Formula & Space group & Case & Functional & Remark & Result \\
\hline
amorphous Si$_{0.19}$As$_{0.17}$Se$_{0.64}$ & - & - & an ML model of a learned potential & - & volumetric mass density 3.50 g cm⁻³ \\
NiGe$_2$(100) slab & Pnma, orthorhombic & - & ML-r2SCAN & - & surface energy 1.00 J m-2 \\
AgAsSe(130) slab & I-4, tetragonal & - & ML-r2SCAN+rVV10 & - & surface energy 0.38 J m-2 \\
CaGeN$_2$(110) (I-42d) on MoO$_2$(100) (P4$_2$/mnm) & - & - & ML-r2SCAN+rVV10 & this method failed a lab check & work of separation 1.48 J m-2 \\
AgGaTeSe & I212121 & Te vacancy & ML-DD-RSH-CAM & further charges may be stable & E(-/0) - E$_{VBM}$ 1.10 eV \\
CoRh$_3$O$_6$ & I4$_1$/amd, tetragonal & - & ML-r2SCAN+U & - & bare plasma frequency ω$_{pl}$ 1.34 eV \\
ScB2 on AlGaN2(000-1) & - & - & ML-r2SCAN & - & interfacial energy -0.46 J m-2 \\
Ti$_3$In$_2$Cu$_6$GeO$_{14}$ & P1, triclinic & - & ML-r2SCAN+U & - & bulk elastic modulus 133 GPa \\
CdIBr$_2$(1-11) slab & P-1, triclinic & - & ML-r2SCAN+rVV10 & - & surface energy 0.19 J m-2 \\
RbSr$_2$GdSn$_{12}$O$_{16}$ & P3, trigonal & temp. 300 K & ML-r2SCAN & - & isotopically pure lattice thermal conductivity 1.82 W/(m·K) \\
NaBaCdAlS$_4$ & Pc, monoclinic & - & ML-r2SCAN & - & high-frequency dielectric constant ε$_∞$ (r2SCAN) 4.40 \\
AcBiO$_2$Te & Cmcm, orthorhombic & - & ML-HSE06 & - & ε$_∞$ 7.08 \\
AlGaAs$_2$(112) (P-4m2) [zincblende (110)] on TiO$_2$(112) (I4$_1$/amd) & - & - & ML-r2SCAN+rVV10 & this method failed a lab check & work of separation 0.80 J m-2 \\
MgCo$_2$Al(112) slab & P4/mmm, tetragonal & - & ML-r2SCAN & - & workfunction 4.08 eV \\
Os in contact with SiGe(001) & - & - & ML-r2SCAN with HSE06 band edges & this method failed a lab check & Schottky barrier to the conduction band 0.66 eV \\
Li$_2$Al$_2$Te$_3$Se & C2, monoclinic & - & ML-HSEsol & without LO-TO splitting & maximum zone-center phonon frequency (no LO-TO splitting) 385 cm-1 \\
amorphous Li62Si38 oxynitride with 25% N & - & - & ML-r2SCAN+rVV10 & a learned potential made the glass & volumetric mass density 2.51 g cm⁻³ \\
Cs$_4$AsH$_2$I$_3$ & Fmm2, orthorhombic & - & ML-r2SCAN & - & bulk elastic modulus 9.6 GPa \\
Pnma CaTiO3(100) on P63/mmc Na3As(10-10), fit 2 & - & - & ML-r2SCAN+rVV10 & this method failed a lab check & work of separation 0.61 J m-2 \\
monolayer BiOCl on NiAl(110) & - & - & ML-r2SCAN+rVV10 with HSE06 band edges & this method failed a lab check & Schottky barrier to the conduction band -0.01 eV \\
interface of β-(Al$_{0.375}$Ga$_{0.625}$)$_2$O$_3$ with β-Al$_{0.75}$In$_{0.5}$Ga$_{0.75}$O$_3$, strained to β-Al$_{0.25}$Ga$_{1.75}$O$_3$ (010) & - & - & an ML model of a dielectric-dependent hybrid with spin–orbit coupling & this method failed a lab check & conduction band offset ΔE$_c$ (positive if lower in β-Al$_{0.75}$Ga$_{1.25}$O$_3$) -0.87 eV \\
Cs$_3$GaO$_3$ & C2/m, monoclinic & - & ML-r2SCAN & - & formation energy -1.70 eV per atom \\
ThZrMg$_3$ & I4mm, tetragonal & - & ML-r2SCAN & - & bulk resistivity at room temperature 47 μΩ-cm \\
Mg$_2$RhV$_3$(AsO$_4$)$_6$ & P1, triclinic & - & ML-HSE06 & - & predicted VBM–CBM gap 2.56 eV \\